Calculated results with some random noise added

baddeleyite-type HfO2, nearest-neighbour pair of interstitial N and Nb occupying one Hf site by approximate HSE06 (remark: Nb_Hf–N_i can rearrange into a lower defect) => transition level above valence band (+3/+2) 1.54 eV